{"compound": "Cu2MgSiSe2S2", "space_group": "Fmm2", "system": "phosphorus-on-silicon substitution (P(Si)), in the growth that favours it most", "method": "ML-r2SCAN with HSE06 band edges", "remark": "further charges may be stable", "formation energy for EF in the middle of the band gap [eV]": 1.93}
{"compound": "Tl2CdSiS4", "space_group": "I-42m", "system": "nitrogen-on-sulfur substitution (N(S))", "method": "an ML model of the study of a defect (r2SCAN, against HSE06's band edges, with one trapped carrier's self-interaction removed)", "remark": "further charges may be stable", "defect formation energy for a midgap Fermi level, minimized over the allowed atomic chemical potentials [eV]": 2.35}
{"compound": "HgMg2S3", "space_group": "Cc", "system": "magnesium on the mercury site (Mg(Hg)), in the growth that favours it most", "method": "ML-r2SCAN with HSE06 band edges", "remark": "further charges may be stable", "formation energy for EF in the middle of the band gap [eV]": -0.04}
{"compound": "SrCuScSe3", "space_group": "P21/m", "system": "potassium-on-strontium substitution (K(Sr)), in the growth that favours it most", "method": "ML-r2SCAN with HSE06 band edges", "remark": "further charges may be stable", "formation energy for EF in the middle of the band gap [eV]": -0.22}